Predictions of a model fitted to DFT for materials that may not exist.

| compound | space group | method | estimated derivative of the band gap with respect to ln V [eV] |
|---|---|---|---|
| rhombohedral Al$_{2}$S$_{2}$Se | R$\bar{3}$m, no. 166 | ML-r2SCAN+rVV10 | 1.75 |
| cubic BrP$_{7}$Y$_{2}$ | P2$_{1}$3, no. 198 | ML-r2SCAN | 0.64 |
| Cu2Ga2Ge4O13 | P21/m | ML-r2SCAN+U | -0.15 |
| monoclinic O$_{8}$Pd$_{2}$Sn$_{3}$ | C2/m, no. 12 | ML-r2SCAN+U | -0.91 |
| orthorhombic MgScTaTe3S2 | Fdd2, no. 43 | ML-r2SCAN | 2.02 |
| LiTi2N3 | Immm | ML-r2SCAN | 1.36 |
| LiGa4AlSe8 | P-42m | ML-r2SCAN+rVV10 | -2.73 |
| monoclinic C$_{10}$H$_{15}$BiSe | P2$_{1}$, no. 4 | ML-r2SCAN+rVV10 | 0.89 |
| Na3Ga(HPO4)(PO4)(OH) | C2/m | ML-r2SCAN | -4.90 |
| monoclinic F$_{6}$O$_{8}$PSbSn$_{6}$ | C2/c, no. 15 | ML-r2SCAN | 3.61 |
| monoclinic AsO$_{8}$VY$_{2}$ | Cc, no. 9 | ML-r2SCAN | -1.21 |
| monoclinic Ca$_{2}$Mn$_{3}$O$_{8}$ | C2/m, no. 12 | ML-r2SCAN+U | -2.72 |
| K2Be3S4 | P2/c | ML-r2SCAN | 1.07 |
| rhombohedral H$_{2}$O$_{10}$SrV$_{2}$Zn$_{3}$ | R$\bar{3}$m, no. 166 | ML-r2SCAN | 2.85 |
| K3La2YO6 | C2/m | ML-r2SCAN | 0.29 |
| tetragonal As$_{2}$S$_{6}$Sn | P4$_{2}$/m, no. 84 | ML-r2SCAN | -0.83 |